Q: What does ML-r²SCAN+U give for Li2Co3NbO8 in No. 186?
A: The Young's modulus is 216 GPa.

Task: estimate the ML-r²SCAN+rVV10 result for Li17N2 in R3.
Answer: Young's modulus 24.5 GPa